{"formula": "Zr₁₇.₃Hf₉.₄Ba₆.₅Sc₂.₉O₆₄ glass", "xc": "ML-r2SCAN+rVV10", "remark": "a learned potential made the glass", "dens. [g/cc]": 6.24}
{"formula": "amorphous Mo36Al32Ti32 oxide", "xc": "ML-r2SCAN+rVV10", "remark": "a learned potential made the glass", "dens. [g/cc]": 4.25}
{"formula": "Na-doped Ta₂O₅ glass (16 cation % Na)", "xc": "ML-r2SCAN+rVV10", "remark": "a learned potential made the glass", "dens. [g/cc]": 7.14}
{"formula": "glassy nickel-calcium-tungsten-phosphorus (65 at.% Ni, 18 at.% Ca, 4 at.% W and 13 at.% P)", "xc": "ML-DFT (r2SCAN)", "remark": "a learned potential made the glass", "dens. [g/cc]": 6.57}
{"formula": "amorphous Sb20Ge20La22Se38", "xc": "ML-r2SCAN+rVV10", "remark": "a learned potential made the glass", "dens. [g/cc]": 5.68}
{"formula": "Zn₂₃.₇In₁₂.₅Al₈.₅O₅₅.₃ glass", "xc": "ML-r2SCAN+rVV10", "remark": "a learned potential made the glass", "dens. [g/cc]": 5.52}
{"formula": "amorphous Ta86Hf14 oxynitride with 10% N", "xc": "ML-r2SCAN+rVV10", "remark": "a learned potential made the glass", "dens. [g/cc]": 8.14}
{"formula": "amorphous In39Ge18Se43", "xc": "ML-r2SCAN+rVV10", "remark": "a learned potential made the glass", "dens. [g/cc]": 5.67}
{"formula": "amorphous As23Al24Te53", "xc": "ML-r2SCAN+rVV10", "remark": "a learned potential made the glass", "dens. [g/cc]": 4.89}
{"formula": "glassy tungsten-gold-boron (46 at.% W, 41 at.% Au and 13 at.% B)", "xc": "ML-DFT (r2SCAN)", "remark": "a learned potential made the glass", "dens. [g/cc]": 16.26}
{"formula": "germanium-antimony-tellurium-sulfur glass (5 at.% Ge, 13 at.% Sb, 72 at.% Te and 10 at.% S)", "xc": "ML-r2SCAN+rVV10", "remark": "a learned potential made the glass", "dens. [g/cc]": 5.49}
{"formula": "amorphous Zn30Si24Sn24Ga22 oxide", "xc": "ML-r2SCAN+rVV10", "remark": "a learned potential made the glass", "dens. [g/cc]": 4.91}
{"formula": "amorphous In63Ga25Sn12 oxide", "xc": "ML-r2SCAN+rVV10", "remark": "a learned potential made the glass", "dens. [g/cc]": 6.51}
{"formula": "Si₂₄.₃Bi₁₀.₉O₆₄.₉ glass", "xc": "ML-r2SCAN+rVV10", "remark": "a learned potential made the glass", "dens. [g/cc]": 4.41}
{"formula": "Hf₂₂.₁Al₉.₅Zr₂.₁La₁.₄O₆₄.₉ glass", "xc": "ML-r2SCAN+rVV10", "remark": "a learned potential made the glass", "dens. [g/cc]": 7.78}
{"formula": "La₁₅.₉Al₁₄.₆Hf₇.₅Si₃.₈O₃₇.₈N₂₀.₄ glass", "xc": "ML-r2SCAN+rVV10", "remark": "a learned potential made the glass", "dens. [g/cc]": 5.78}